| compound | method | remark | work of separation W_sep [J/m2] |
|---|---|---|---|
| bilayer PtTeSe | ML-r²SCAN+rVV10 | this method failed a lab check | 0.387 |